Within ML-r2SCAN, a NiW electrode on a-ZrO2, with 7 O/nm² at the interface (remark: a learned potential made the glass) is found to have an unrelaxed work of separation of 2.61 J/m^2.
Within ML-r2SCAN, a crystalline Zn electrode on a-Al2O3, with 2 O/nm² at the interface (remark: a learned potential made the glass) is found to have an unrelaxed work of separation of 1.78 J/m^2.
a crystalline Nb3Ta electrode on a-HfO2 was studied in ML-r2SCAN (remark: a learned potential made the glass), where its unrelaxed work of separation equals 3.03 J/m^2.
Within ML-r2SCAN, BiW on amorphous ZrO2 (remark: a learned potential made the glass) is found to have an unrelaxed work of separation of 0.22 J/m^2.
Within ML-r2SCAN, an AlLa electrode on a-Al2O3 (remark: a learned potential made the glass) is found to have an unrelaxed work of separation of 2.35 J/m^2.
Within ML-r2SCAN, a Ti3Sn electrode on a-Al2O3 (remark: a learned potential made the glass) is found to have an unrelaxed work of separation of 1.63 J/m^2.
Within ML-r2SCAN, crystalline CrRu on amorphous ZrO2 (remark: a learned potential made the glass) is found to have an unrelaxed work of separation of 2.83 J/m^2.
Within ML-r2SCAN, TlMo on amorphous HfO2 (remark: a learned potential made the glass) is found to have an unrelaxed work of separation of 0.54 J/m^2.
a largely disordered Ni3Ta electrode on a-HfO2 was studied in ML-r2SCAN (remark: a learned potential made the glass), where its unrelaxed work of separation equals 3.21 J/m^2.
a Pt3Mg electrode on a-Al2O3, with 4.5 O/nm² at the interface was studied in ML-r2SCAN (remark: a learned potential made the glass), where its unrelaxed work of separation equals 2.72 J/m^2.
a V3Ba electrode on a-ZrO2 was studied in ML-r2SCAN (remark: a learned potential made the glass), where its unrelaxed work of separation equals 2.59 J/m^2.
Within ML-r2SCAN, crystalline NbAgN2 on amorphous HfSiO4 with 2 O/nm² between them (remark: a learned potential made the glass) is found to have an unrelaxed work of separation of 1.88 J/m^2.